Rough figures, taken from calculations and perturbed at random

{"formula": "CaF2", "sg": "Fm-3m", "case": "extra, interstitial F atom", "xc": "approximate HSE06", "remark": "the host may rearrange around F_i(+1)", "transition level below conduction band (+1/0) [eV]": 8.66}
{"formula": "4H-SiC", "sg": "P63mc", "case": "complex of a Sc_Si substitution and a vacant Si site", "xc": "approximate HSE06", "remark": "Sc_Si–v_Si(0) can rearrange into a lower defect; the host may rearrange around Sc_Si–v_Si(0); Sc_Si–v_Si(-1) can rearrange into a lower defect; Sc_Si–v_Si can rearrange into a lower defect", "ε(0/-1) measured down from the conduction band edge [eV]": 1.87}
{"formula": "β-Si3N4", "sg": "P63/m", "case": "complex of B at a Si site and C in place of one N atom", "xc": "approximate HSE06", "distance of the +1/0 level below the conduction band [eV]": 4.38}
{"formula": "silicon", "case": "As_Si-C_i pair", "xc": "approximate HSE06", "remark": "at or just beyond a band edge in HSE06", "energy of the +2/+1 transition below the conduction band bottom [eV]": 0.62}
{"formula": "monoclinic ZrO2", "case": "Y_Zr-Y_Zr pair", "xc": "approximate HSE06", "remark": "the host may rearrange around Y_Zr–Y_Zr(+1)", "depth of the +1/0 level below the CBM [eV]": 4.65}
{"formula": "monoclinic Ga2O3", "case": "substitutional In on the Ga site paired with the V_Ga defect at nearest-neighbour distance", "xc": "approximate HSE06", "remark": "In_Ga–v_Ga can rearrange into a lower defect", "distance of the -1/-2 level below the conduction band [eV]": 2.11}
{"formula": "hexagonal La2O3", "case": "N substituting for O next to N in place of one O atom", "xc": "approximate HSE06", "remark": "a level of N_O–N_O may be missing", "+3/+2 thermodynamic level below the CBM [eV]": 3.04}
{"formula": "bixbyite In2O3", "sg": "Ia-3", "case": "hafnium on the indium site beside carbon substituting for oxygen", "xc": "approximate HSE06", "remark": "C_O–Hf_In(+7) may not be converged; the host may rearrange around C_O–Hf_In(+5); C_O–Hf_In(+5) may not be converged", "transition level below conduction band (+7/+5) [eV]": 1.61}
{"formula": "HfO2", "sg": "Pca21", "case": "1NN complex of a single Sr atom replacing Hf with one Ta atom in place of a host Hf atom", "xc": "approximate HSE06", "remark": "some electrons of Sr_Hf–Ta_Hf(-6) may be the host's own; Sr_Hf–Ta_Hf(-6) may not be converged; Sr_Hf–Ta_Hf(-7) may not be converged; some electrons of Sr_Hf–Ta_Hf(-7) may be the host's own", "E_C − ε(-6/-7) [eV]": 0.35}
{"formula": "c-BN", "case": "Be on B's site next to a vacancy of B", "xc": "approximate HSE06", "remark": "Be_B–v_B can rearrange into a lower defect", "-1/-2 transition level relative to the CBM (downward) [eV]": 2.95}
{"formula": "zinc-blende ZnTe", "case": "complex of Cl replacing a Te atom and P on the Te site", "xc": "approximate HSE06", "remark": "the host may rearrange around Cl_Te–P_Te(-2)", "distance of the 0/-2 level below the conduction band [eV]": 0.01}
{"formula": "corundum (Al2O3)", "case": "Zr substituting for Al as a nearest neighbour of one Si atom in place of a host Al atom", "xc": "approximate HSE06", "distance of the 0/-2 level below the conduction band [eV]": 1.02}
{"formula": "Hf0.5Zr0.5O2 in hafnia's polar orthorhombic form, with Hf and Zr in alternate (001) planes", "case": "Al_Hf substitution next to a magnesium atom occupying a hafnium site", "xc": "approximate HSE06", "remark": "the host may rearrange around Al_Hf–Mg_Hf(0); the host may rearrange around Al_Hf–Mg_Hf(-1)", "0/-1 transition level relative to the CBM (downward) [eV]": 4.48}